However they are worded, all statements below give machine-learned estimates of the named method's results, not calculations or measurements. Some random noise has been added.

The ML-estimated r²SCAN value of the interfacial work of separation for MgGa2O4(001) (spinel type) covered first with 1.4e15 atoms/cm² of B and then with Ni(111) (remark: not checked against measurements) is 1.3 J/m2.
For Pd(111) on SiO2(101) (α-cristobalite structure) with an amount of N equivalent to 0.17 ML where the two meet (remark: not checked against measurements), the relaxed work of adhesion expected from ML-estimated r²SCAN is 0.1 J/m2.
The ML-estimated r2SCAN+rVV10 work of adhesion (energy per area to part the interface into relaxed surfaces, leaving the impurity where the energy is lower) for Ga2O3(010) (β-gallia structure) covered first with an amount of F equivalent to 0.86 ML and then with Ni(001) (remark: this method failed a lab check: a work of adhesion's change between two substrates) is 0.63 J/m2.
With the ML-estimated r²SCAN functional, the work of adhesion (energy per area to part the interface into relaxed surfaces, leaving the impurity where the energy is lower) for the Sb(0001)/B-terminated ScB2(11-21) (aluminium diboride type) junction incorporating 4.8 atoms/nm² of H (remark: not checked against measurements) works out to about 0.6 J/m2.
Evaluating the work of separation for the Rh(111)/TiSi(110) (FeB type) interface with a sheet density of 9.9e14 N atoms per cm² (remark: this method has passed no lab check, and failed one on pairs that react) with ML-estimated r2SCAN+rVV10 gives about 3.26 J/m2.
What does ML-estimated r2SCAN+rVV10 give for the work of separation (relaxed separated slabs minus the joined interface, per unit area, with the impurity on its preferred side) of a layer of RuAl(110) on a substrate of MoB(112) (α-MoB type) with Cl at an areal density of 10.4 nm^-2 sandwiched between them (remark: this method has passed no lab check, and failed one on pairs that react)? 0.87 J/m2.
The entry for Ta(110) on Ti5Si3(10-10) (Mn5Si3 type) with 9.2 atoms/nm² of O trapped beneath the film (remark: not checked against measurements) records the ML-estimated r²SCAN relaxed film-substrate work of separation as 2.4 J/m2.
Question: For Au(111) in contact with BaSO4(100) (baryte type) across an interface containing C impurities at 3.5e14 cm⁻² (remark: not checked against measurements), what is the separation energy per unit area (after relaxation, impurity kept on the side that minimizes the energy) in ML-estimated r²SCAN? Answer: 0.03 J/m2.
Estimated interfacial work of separation for an overlayer of W(110) on TiC(110) (rock salt type) with F at 6.9 atoms per nm² at the buried interface (remark: this method has passed no lab check, and failed one on pairs that react) (ML-estimated r2SCAN+rVV10): about 1.4 J/m2.
In ML-estimated r2SCAN+rVV10, the relaxed separation energy per unit area associated with the Sr(001)/LaScO3(100) (orthorhombic perovskite type) junction incorporating F at a dose of 5.8e14 cm^-2 (remark: this method failed a lab check: a work of adhesion's change between two substrates) is 1.0 J/m2.
The ML-estimated r²SCAN value of the relaxed film-substrate work of separation for the Mo(110)/C-terminated W2C(110) (ζ-Fe2N type) interface with O at an areal density of 3.8 nm^-2 (remark: not checked against measurements) is 2.3 J/m2.
We consider Au(111) on SnO2(110) (rutile type) with C at a coverage of 0.67 ML where the two meet (remark: this method failed a lab check: a work of adhesion's change between two substrates), for which the ML-estimated r2SCAN+rVV10 relaxed work of separation (cost per unit area of detaching the film, with the impurity on the more favourable face) is about 0.2 J/m2.
Estimated impurity-modified work of separation for a layer of Cu(111) on a substrate of RuO2(100) (rutile type) with 2.7 Cl atoms per square nanometre sandwiched between them (remark: this method has passed no lab check, and failed one on pairs that react) (ML-estimated r2SCAN+rVV10): 1.1 J/m2.
